Surrogate-model predictions

formula, functional, remark, work of separation [J/m²]
PdTe₂(0001)/YB₂(101̄1), ML-r²SCAN+rVV10, -, 1.69
HfB₁₂(111)/Cr₃C(010), ML-r²SCAN+rVV10, -, 6.93
R3m InSe(0001) on P4/mmm K2PdCl4(100), ML-r²SCAN+rVV10, -, 0.14
Zr₅Si₃(0001)/BaMg₂Sb₂(0001), ML-r²SCAN+rVV10, this method failed a lab check: work of separation, 2.4
Ti(0001)/Ag₂BaS₂(101̄1), ML-r²SCAN+rVV10, this method failed a lab check: work of separation, 2.15
R-3m Pt2Te3(0001) on P4/mmm FeNi(001), ML-r²SCAN+rVV10, -, 1.47
Pm-3m YPd3(110) on C2/m Ga2O3(100), ML-r²SCAN+rVV10, this method failed a lab check: work of separation, 1.46
CaWO₄(101)/ZnRh₂O₄(111), ML-r²SCAN+rVV10, -, 1.56
Ag₃Sn(100)/TaAs(101), ML-r²SCAN+rVV10, -, 1.86
Cu(100)/CsCl(110), ML-r²SCAN+rVV10, this method failed a lab check: work of separation, 0.44
PrCd(100)/Mo₃Si(100), ML-r²SCAN+rVV10, -, 3.23
Pnma TiB(101) on P63/mmc Os(0001), ML-r²SCAN+rVV10, -, 5.02